Output of a DFT surrogate for possibly hypothetical materials (not calculations).

compound; space group; method; remark; result
amorphous Ba0.6Ta0.4O1.6 on GaN; -; ML-r2SCAN with hybrid band edges; "a learned potential made the glass; this method failed a lab check"; electron barrier 1.78 eV
NaCuSe2; Pnnm; ML-r2SCAN; -; hole mass 1.27 m_e
W3Rh on top of a-Al2O3; -; ML-r2SCAN; a learned potential made the glass; unrelaxed work of separation 2.24 J/m²
a-AlHfON (30.1 at.% Al, 12.3 at.% Hf, 33.4 at.% O and 24.2 at.% N); -; ML-r2SCAN+rVV10; a learned potential made the glass; Young's modulus 176 GPa
Sc3Se2SO9F3; P-1, no. 2; ML-r2SCAN; -; mean electron effective mass 6.0 m_e
GaPd8V2; C2/m, no. 12; ML-r2SCAN; -; plasma frequency 2.36 eV
Ba3TiS5(001)/YB4(001) interface; -; ML-r2SCAN+rVV10; this method failed a lab check; work of separation 1.57 J/m²
Ag3CsS2; C2/m, no. 12; ML-r2SCAN; -; hole mass 0.89 m_e